Estimated by a model fitted to DFT

- I4/mcm TiSb2(101) on Pnnm NiSb2(010): estimated r²SCAN+rVV10 ideal work of separation 1.2 J/m2
- Pbam Y4C5(010) on R-3m SrSn2As2(0001): estimated r²SCAN+rVV10 ideal work of separation 1.2 J/m2
- P-3m1 Ge2As2Te5(0001) on Fm-3m Rb2PtCl6(111): estimated r²SCAN+rVV10 ideal work of separation 0.3 J/m2
- Fd-3m HfW2(100) on P4/mmm BaNb7O9(001): estimated r²SCAN+rVV10 ideal work of separation 2.4 J/m2
- P-6m2 ZrTe(10-11) on P42/mnm MoO2(100): estimated r²SCAN+rVV10 ideal work of separation 2.5 J/m2
- F-43m CuBr(100) on P4/nmm BiOI(001): estimated r²SCAN+rVV10 ideal work of separation 0.4 J/m2
- I4/mmm In(110) on R-3m NaHoS2(10-11): estimated r²SCAN+rVV10 (remark: this method failed a lab check: work of separation) ideal work of separation 0.6 J/m2
- Ir(111)–ε-TaN-structured TaN(10−11) interface: estimated r²SCAN+rVV10 (remark: this method has passed no lab check, and failed one on pairs that react) ideal work of separation 3.8 J/m2
- Im-3m Cr(100) on Fm-3m NdSe(100): estimated r²SCAN+rVV10 ideal work of separation 1.6 J/m2
- Pnma LaLuO3(100) on F-43m CdS(100): estimated r²SCAN+rVV10 ideal work of separation 0.8 J/m2
- C2/m Ta2Te3(20-1) on I41/a SrMoO4(101): estimated r²SCAN+rVV10 (remark: this method failed a lab check: work of separation) ideal work of separation 0.3 J/m2
- P-31c Ti6O(0001) on P4/mmm TaRu(101): estimated r²SCAN+rVV10 ideal work of separation 4.7 J/m2
- I4/mcm V5Si3(100) on I4/mmm TiH2(112): estimated r²SCAN+rVV10 ideal work of separation 3.1 J/m2
- Pm-3m AuZn(110) on I4/mmm Gd2BiO2(103): estimated r²SCAN+rVV10 ideal work of separation 1.2 J/m2
- La(111)–baddeleyite-structured ZrO2(001) interface: estimated r²SCAN+rVV10 (remark: this method failed a lab check: a work of adhesion's change between two substrates) ideal work of separation 1.9 J/m2
- Pm-3m LaSn3(111) on P4/mmm CuAu(101): estimated r²SCAN+rVV10 ideal work of separation 2 J/m2
- P63/mmc Er(10-11) on Fd-3m PrMg2(110): estimated r²SCAN+rVV10 ideal work of separation 2.1 J/m2
- Pt(001)–TiB(101) interface: estimated r²SCAN+rVV10 (remark: this method has passed no lab check, and failed one on pairs that react) ideal work of separation 5.1 J/m2
- P21/m V2O5(001) on P-3m1 ZrS2(0001): estimated r²SCAN+rVV10 ideal work of separation 0.2 J/m2
- P-3m1 TiSe2(0001) on C2/m As2Te3(001): estimated r²SCAN+rVV10 (remark: this method failed a lab check: work of separation) ideal work of separation 0.3 J/m2
- Pb(001)–N-terminated ε-TaN-structured TaN(11−21) interface: estimated r²SCAN+rVV10 (remark: this method has passed no lab check, and failed one on pairs that react) ideal work of separation 1.1 J/m2
- I4/m Ti5Se4(100) on I4/mcm Mo2B(101): estimated r²SCAN+rVV10 ideal work of separation 2.4 J/m2
- Hf(0001) on YF3(010) (β-YF3 structure): estimated r²SCAN+rVV10 (remark: this method failed a lab check: a work of adhesion's change between two substrates) ideal work of separation 0.8 J/m2
- Cmce Ga(111) on I-42d CuGaTe2(110): estimated r²SCAN+rVV10 (remark: this method failed a lab check: work of separation) ideal work of separation 0.9 J/m2
- Fd-3m SrPd2(100) on Pm-3m SrTl(100): estimated r²SCAN+rVV10 ideal work of separation 2.1 J/m2
- Fm-3m CoSi2(111) on Fm-3m LaTe(100): estimated r²SCAN+rVV10 ideal work of separation 1.8 J/m2
- P4/nmm TaMoN(001) on Pnma TiSi(210): estimated r²SCAN+rVV10 ideal work of separation 1.7 J/m2
- Cmmm BiTi8O7(010) on P63/mmc BaAgP(0001): estimated r²SCAN+rVV10 (remark: this method failed a lab check: work of separation) ideal work of separation 1.1 J/m2
- Sc(0001)–Mo5Si3(101) interface: estimated r²SCAN+rVV10 (remark: this method has passed no lab check, and failed one on pairs that react) ideal work of separation 4 J/m2
- Pm-3n V3Si(100) on R-3m TlErS2(0001): estimated r²SCAN+rVV10 (remark: this method failed a lab check: work of separation) ideal work of separation 1.2 J/m2
- Fm-3m LaBi(100) on P-421m BaS3(001): estimated r²SCAN+rVV10 (remark: this method failed a lab check: work of separation) ideal work of separation 1.5 J/m2
- P63/mmc Tm(10-10) on Pm-3m Ti3AlC(100): estimated r²SCAN+rVV10 ideal work of separation 2.6 J/m2